Machine-learning estimates, not calculations

crystal & space group & case & functional & result \\
\hline
monoclinic HfO2 & P21/c & Co hopping between interstitial positions, q=+1 & ML-predicted DFT (r2SCAN) & migration barrier 3.01 eV \\
SiC & F-43m & Na migration by the vacancy mechanism, 3C, on C's site, paired with a vacancy of C, charge +1 & ML-predicted DFT (r2SCAN) & migration barrier 5.4 eV \\
GaN & - & Zn-for-Ga substitution paired with a Nb-for-Ga substitution & surrogate hybrid DFT (HSE06) & association energy (energy cost of separating the pair) for (Nb_Ga–Zn_Ga)[+1] from Nb_Ga[+2] + Zn_Ga[−1] 1.1 eV \\